- P-3m1 MgBr2(0001) on Pnma Sr2Ge(001): ML-r2SCAN+rVV10 (remark: this method failed a lab check) interfacial work of separation 0.2 J m⁻²
- Au(001) bonded to orthorhombic perovskite-type CaTiO3(001): ML-r2SCAN+rVV10 with HSE06 band edges n-type barrier height 0.8 eV
- a-NbBTiOxNy (Nb:B:Ti = 74:14:12, O:N = 53:47): ML-r²SCAN (remark: a learned potential made the glass) total dielectric constant (electronic + ionic) 28
- Al2Te2S in Pnma: ML-r2SCAN+rVV10 compression modulus 25 GPa